Estimated by a model fitted to DFT

{"formula": "zinc-blende CdTe", "case": "Ba on Cd's site next to Ca on Cd's site", "xc": "ML-estimated HSE06", "binding energy when E_F lies at mid-gap [eV]": 0}
{"formula": "4H-SiC", "case": "iron in place of one silicon atom beside iron replacing a silicon atom", "xc": "surrogate HSE06", "binding energy with the Fermi level at the conduction band's bottom [eV]": -0.17}
{"formula": "β-Ga2O3", "case": "first-neighbour pair formed by a single Hf atom replacing Ga and substitutional P on the O site", "xc": "ML-predicted HSE06", "E_B (neutral) [eV]": 1.66}
{"formula": "TiO2", "case": "diffusing Br interstitials carrying total charge +3, rutile", "xc": "ML-predicted HSE06", "hopping barrier for long-range diffusion [eV]": 1.21}